# Properties predicted by machine learning for real and hypothetical materials (not simulated directly)

When melt-quenched amorphous silicon aluminum scandium oxynitride (Si0.82Al0.13Sc0.05O1.163N0.498) is calculated with an ML model of a learned potential, the dens. is 2.6 g/cm3.
We ran ML-HSE06 on the point defect Ga_Zn in Cd2ZnSe3 (space group #44) (remark: further charges may be stable) and found that its (+/0) donor level above the valence band is 1.7 eV.
When Na2Sr4(O2)5 (space group #12) is calculated with ML-r2SCANh, the clamped-ion dielectric permittivity ε(∞) is 2.8.
When Sr16Hf7ZrO32 (space group #12) is calculated with ML-r2SCANh, the predicted band gap is 5.2 eV.
When the (001) surface of Pd6ScGa5 (space group Pmmn) is calculated with ML-RPBE, the *CO adsorption energy ΔE from RPBE is -0.5 eV.
When CaAl2Cd2Sn3As8 (space group #81) is calculated with ML-r2SCAN+rVV10, the modulus of elasticity in shear is 21 GPa.
We ran ML-r2SCAN on Cs4TlSbCl12 (101) (space group #141) and found that its surface energy is 0.1 J m-2.
We ran ML-r2SCAN with HSE06 band edges on the Nb3Ir/AlAs (110) metal-semiconductor junction (remark: this method failed a lab check) and found that its n-type SBH is 0.7 eV.
We ran ML-r2SCAN on the (110) surface of SrGa2O4 (space group Pbcn) (from the bulk band edges) and found that its ionisation energy is 6.9 eV.
When C2/c Ta2O5(100) on P63mc ZnO(11-20) is calculated with ML-r2SCAN+rVV10 (remark: this method failed a lab check), the ideal work of separation is 2.0 J m-2.
When PbHfO3/PbHf0.25Ti0.75O3 on SrHf0.25Ti0.75O3(001) is calculated with an ML model of a dielectric-dependent hybrid + SOC (remark: this method failed a lab check), the ΔEc (second layer relative to the first layer) is -0.6 eV.
When PbTeO4 (space group #60) is calculated with ML-r2SCAN+U, with HSE06's ε∞, the static dielectric constant κ is 23.